Estimated by a model fitted to DFT

Pbam Y4C5(010) on Fd-3m Bi2Ru2O7(111) / ML-predicted r²SCAN+rVV10 / work of separation: 3.81 J/m²
tungsten diselenide (0001) with a trivanadium silicide (111) overlayer / ML-predicted r²SCAN+rVV10 (remark: this method failed a lab check: work of separation) / work of separation: 1.28 J/m²
ditantalum nitride (10-10) with a TiGa3(101) overlayer / ML-predicted r²SCAN+rVV10 / work of separation: 3.43 J/m²
titanium nickel tin (100) with a palladium diarsenide (110) overlayer / ML-predicted r²SCAN+rVV10 (remark: this method failed a lab check: work of separation) / work of separation: 2.25 J/m²